Q: What does ML-HSE06+SOC give for the interface of AlAs with AlP0.0625As0.9375, (110) orientation, at the in-plane lattice constant of GaSb (remark: this method failed a lab check)?
A: The conduction band step from AlAs to AlAs0.9375P0.0625 is -0.01 eV.